Rough figures, taken from calculations and perturbed at random.

Going by approximate r2SCAN, the E_bind (Sn_Hf^{-2} + W_Hf^{-1} -> (Sn_Hf-W_Hf)^{-3}, positive = bound) for Sn on Hf's site next to W on Hf's site in monoclinic HfO2 (P21/c) should be -0.43 eV.
Result for the (La_Hf–Zr_Hf) defect complex in polar orthorhombic HfO2 (Pca21) (remark: the host may rearrange around La_Hf–Zr_Hf(+1); the host may rearrange around La_Hf–Zr_Hf(+2)), approximate HSE06 level, double donor level (+1/+2) above E_v: about 1.3 eV.
For a system consisting of cubic LaH2(110) on a tetragonal ZnSiAs2(110) substrate (remark: this method failed a lab check: a barrier's change between two metals on one substrate), the approximate r²SCAN+rVV10 with HSE06 band edges n-type Schottky barrier is 0.4 eV.
Going by approximate HSE06, the E_bind (Al_La^{+1} + Hf_La^{+1} -> (Al_La-Hf_La)^{+2}, positive = bound) for the (Al_La–Hf_La) defect complex in A-La2O3 (remark: the host may rearrange around Al_La–Hf_La(+2)) should be about 0.05 eV.
The entry for the (Ga_Mg–N_O) defect complex in B1 MgO records the approximate PBE0 transition level (-2/0) above E_v as about 7.15 eV.
The table lists the approximate r2SCAN E_bind (Te_Si^{0} + Si_i^{0} -> (Te_Si-Si_i)^{0}, positive = bound) for the (Te_Si–Si_i) defect complex in diamond cubic Si (remark: the host may rearrange around Te_Si–Si_i(0)) as 1.9 eV.
In the approximate HSE06 description of migration of the Ca interstitial in tetragonal TiSrO3 (I4/mcm, tetragonal, charge state +2), the 3D migration barrier is about 0.97 eV.
In approximate HSE06, the E_bind (Fermi level at the conduction band minimum, positive = bound) associated with the (N_O–Ti_Hf) defect complex in monoclinic ZrHfO4 (Pc, an ordered alloy) is about -0.72 eV.
The entry for P43212 Y2Ge2O7(100) on C2/c Y2SiO5(10-1) records the approximate r²SCAN+rVV10 with HSE06 band edges E_c(film) - E_c(substrate) as about -1.73 eV.
Based on approximate r²SCAN+rVV10 with HSE06 band edges, the E_c(film) - E_c(substrate) for 4H SiC(11-20) on R-3c Ga2O3(01-12) is estimated at 0.42 eV.
With the approximate HSE06+SOC functional, the E_seg (bulk → site) for phosphorus incorporated on the silicon site surrounded by 3 Ni, 2 Ge and 1 Si (plane 1, site 3) in sample 3 of Si0.5Ge0.5 contacted with amorphous Ni0.50(Si,Ge)0.50 works out to about -1.3 eV.
For a system consisting of the (N_O–Y_Hf) defect complex in monoclinic HfO2 (remark: the host may rearrange around N_O–Y_Hf(+2)), the approximate r2SCAN triple donor level (+2/+3) above E_v is about 0.80 eV.
Q: What is the approximate r2SCAN dopant energy at the interface relative to that in bulk In0.5Ga0.5As for phosphorus substituted for arsenic at the interface of In0.5Al0.5As grown on In0.5Ga0.5As(001) (1.44×10¹⁴ per cm²)? A: about -0.10 eV.
The lowest energy found relative to the nearest-neighbour configuration for defects 2.52 Å apart in charge state -2 for the (Mg_C–Si_C) defect complex in cubic C (Fd-3m), according to approximate r2SCAN, is about -1.7 eV.
Next is a Si channel with a NdScO3 dielectric (remark: a learned potential made the glass; this method failed its lab check; 4f levels left out), where approximate r²SCAN with hybrid band edges puts the valence-edge offset (barrier for holes) at about 2.5 eV.
